Predictions of a model fitted to DFT for real and hypothetical materials:

With ML-r2SCAN+rVV10, we obtain for Cs4RbNa3Br8 (R-3m) a hole effective mass m$_h$* of 3 m0.

Calculations on triclinic C$_{11}$H$_5$N$_3$O$_4$ (No. 2) with ML-DFT (r2SCAN) (remark: without LO-TO splitting) yield a highest optical phonon frequency at Γ of 3146 cm^-1.

With ML-DFT (r2SCAN), we obtain for a (211)-oriented surface of MgGa₂Bi₅PS₁₀ (No. 227) (from the bulk band edges) an ionisation energy of 5.4 eV.

With ML-r2SCAN+rVV10, we obtain for Nb (110)/Mo$_2$C (101) (remark: this method failed a lab check) an ideal work of separation of 4.7 J m-2.

Calculations on an In$_{0.125}$Al$_{0.875}$Sb/Hg$_{0.0625}$Zn$_{0.9375}$Te heterostructure on a (001) InP substrate with ML-HSE06 with spin–orbit coupling (remark: this method failed a lab check) yield a hole barrier from In$_{0.125}$Al$_{0.875}$Sb into Hg$_{0.0625}$Zn$_{0.9375}$Te of 0.5 eV.

Calculations on P-3m1 Rb2PtC2(10-10) on Pm-3m PrB6(111) with ML-r2SCAN+rVV10 (remark: this method failed a lab check) yield an ideal work of separation of 0.4 J m-2.

Calculations on triclinic Ru$_2$Re$_{21}$Zr$_{12}$N$_{44}$ (No. 1) with ML-DFT (r2SCAN) yield an electron-phonon resistivity at 300 K of 163 μΩ·cm.

With ML-r2SCAN with HSE06 band edges, we obtain for Ta$_3$Sb in contact with AlP (110) (remark: this method failed a lab check) an electron Schottky barrier of 0.7 eV.

Calculations on an In$_{0.5625}$Al$_{0.4375}$As/ZnS$_{0.1875}$Se$_{0.8125}$ heterostructure on a (110) InP substrate with ML-HSE06 with spin–orbit coupling (remark: this method failed a lab check) yield an electron barrier from In$_{0.5625}$Al$_{0.4375}$As into ZnS$_{0.1875}$Se$_{0.8125}$ of -0.1 eV.

With ML-r2SCAN+rVV10, we obtain for Cu$_3$Au (111)/IrO$_2$ (101) (remark: this method failed a lab check) an ideal work of separation of 2.1 J m-2.

Calculations on orthorhombic Al$_7$SiSbSe$_{11}$ (No. 52) with ML-DFT (r2SCAN) yield an isotope-pure κ$_{ph}$ at T = 300 K, averaged over directions (BTE, r2SCAN) of 3.1 W m-1 K-1.

Calculations on Ba0.5Pb0.5Ti0.5Ge0.5O3/BaZr0.5Ge0.5O3 on LaGa0.25In0.75O3(001) with an ML model of a dielectric-dependent hybrid with spin–orbit coupling (remark: this method failed a lab check) yield an electron barrier from Ba$_{0.5}$Pb$_{0.5}$Ti$_{0.5}$Ge$_{0.5}$O$_3$ into BaZr$_{0.5}$Ge$_{0.5}$O$_3$ of 1.8 eV.